Machine-learning estimates, not calculations

zircon-type ZrSiO4 in I4_1/amd, Ca_i diffusion, q=+2
functional: surrogate HSE
migration barrier: 0.32 eV